Surrogate-model predictions

formula; theory; remark; interface separation energy [J/m²]
Pm-3n V3Sn(111) on P63/mmc Tc(0001); ML-estimated r²SCAN+rVV10; -; 5.1
Pnma ZrPtGe(001) on P63/m Nb3S4(11-20); ML-estimated r²SCAN+rVV10; -; 1.61
orthorhombic Pd₂B (110) deposited on cubic CeO₂ (110); ML-estimated r²SCAN+rVV10; this method failed a lab check: work of separation; 1.17
orthorhombic Nb₂B₃ (010) deposited on orthorhombic IrGe (101); ML-estimated r²SCAN+rVV10; -; 4.29
cubic PrB₆ (111) deposited on hexagonal NdGa₂ (101̄1); ML-estimated r²SCAN+rVV10; -; 1.73
cubic SrSe (100) deposited on cubic BP (100); ML-estimated r²SCAN+rVV10; -; 1.5
cubic Ni (111) deposited on cubic LiGa (111); ML-estimated r²SCAN+rVV10; -; 2.31
cubic BN (111)A deposited on hexagonal Na₃As (0001); ML-estimated r²SCAN+rVV10; -; 1.24